| Crystal | Method | Remark | Schottky barrier height for electrons [eV] |
|---|---|---|---|
| CuZn(110) coating on ZrO2-terminated BaZrO3(001) | ML-r²SCAN+rVV10 with HSE06 band edges | - | 1.75 |
| TiN–GaN(000-1) interface | ML-r²SCAN with HSE06 band edges | this method failed a lab check | 0.32 |